Surrogate-model predictions

compound  symmetry  system  method  remark  result
orthorhombic Si2N2O  -  C_N substitution paired with gallium at a nitrogen site  surrogate HSE06  -  complex binding energy, C_N(-1) + Ga_N(-2) → C_N–Ga_N(-3) -0.96 eV
quartz (SiO2)  P3221  Br_O substitution paired with F in place of one O atom  surrogate HSE06  shallow levels aren't counted  position of the +2/0 level above the VBM 3.68 eV